Throughout this document, values are a machine-learned model's estimates of what the named functional would produce, not calculations or measurements. Some random noise has been added.

For the binding energy (positive if they attract) (between neutral defects) for the Ni-Cr pair (Ni_{Ge}–Cr_{Si}) in zinc-blende Si0.5Ge0.5 (compositionally ordered alloy), the ML-estimated hybrid DFT (HSE06) value is about 0.8 eV.
With the ML-estimated hybrid DFT (HSE06) functional, the binding energy (positive if they attract) (between neutral defects) for P on Si's site next to interstitial Cu in zinc-blende SiGe (F-43m, an ordered alloy) works out to 0.6 eV.
In the ML-estimated DFT (r2SCAN) description of the interface between Cd(0001) and LiNbO3(11-20) containing B at 3.7 atoms per nm² (remark: not checked against measurements), the work of separation (relaxed, with the impurity staying on whichever surface gives the lower energy) is about 0.4 J/m^2.
Density functional theory with ML-estimated hybrid DFT (HSE06) puts the total vacancy-dopant binding energy for a monovacancy with three Al and one C substituted in its first shell in diamond cubic silicon (remark: all defects neutral) at 3.62 eV.
Estimated minimum segregation energy (interface minus semiconductor interior, at the most favourable site) for one Cl atom in an interstitial position at the buried interface of La5Si3 (relaxed from COD 1531377)-covered Si(100) (remark: an idealized interface) (ML-estimated DFT (r2SCAN)): -5.0 eV.
The ML-estimated DFT (r2SCAN) functional places the work of separation for an interface holding an amount of Mn equivalent to 0.58 ML between Cr(110) and C-ended WC(0001) (remark: not checked against measurements) at about 4.3 J/m^2.
ML-estimated r2SCAN+rVV10 puts the impurity-modified work of separation for La(111) deposited over 1.0e15 atoms/cm² of S on CaF2(110) (remark: this method failed a lab check: a work of adhesion's change between two substrates) at 1.06 J/m^2.
Note on an extra Nb atom between lattice sites at the Nb3Ge/Si(111) interface (remark: an idealized interface): interfacial segregation energy (energy at the preferred interface site, taking the semiconductor interior as zero) with ML-estimated DFT (r2SCAN) is -2.89 eV.
Property: segregation energy; system: the Gd3Si5/SiGe(110) interface with an extra Pt atom between lattice sites (remark: an idealized interface); ML-estimated DFT (r2SCAN) value: about -3.7 eV.
Q: What is the ML-estimated hybrid DFT (HSE06) binding energy (positive if they attract) (between neutral defects) for the Sc-F pair (Sc_{Ge}–F_{Ge}) in zinc blende Si0.5Ge0.5 (F-43m, an ordered alloy)? A: 3.0 eV.
For interstitial Ni held at a dopant-vacancy complex of composition Ga2V in Si-I, the interstitial trapping energy (energy before capture minus energy after, neutral charge states throughout) at the ML-estimated hybrid DFT (HSE06) level of theory is about 2.44 eV.
With the ML-estimated r2SCAN+rVV10 functional, the relaxed separation energy per unit area for Al3Sc(111) on Ta2C(01-11) with 4.0e14 atoms/cm² of S between them (remark: this method has passed no lab check, and failed one on pairs that react) works out to 1.02 J/m^2.
ML-estimated hybrid DFT (HSE06) complex binding energy for neutral pair from neutral constituents (positive if bound) for Au on Ge's site next to interstitial Cu in diamond-cubic Ge (Fd-3m): 0.9 eV.
For the Co_Si-S_C associate in 3C-SiC (F-43m), the binding energy Eb for neutral pair from neutral constituents (isolated defects minus complex) expected from ML-estimated hybrid DFT (HSE06) is 3.2 eV.
When Mg at a site normally held by Ge where TiO2 meets Ge(100) (remark: an idealized interface; a learned potential made the glass) is treated with ML-estimated DFT (r2SCAN), the segregation energy (best interface site versus semiconductor bulk, negative values favour pile-up) is -2.8 eV.
Our ML-estimated hybrid DFT (HSE06) estimate of the E_bind (> 0 is attractive) for neutral defects for the Te_Ge–Alᵢ complex in diamond-cubic Ge is 0.9 eV.
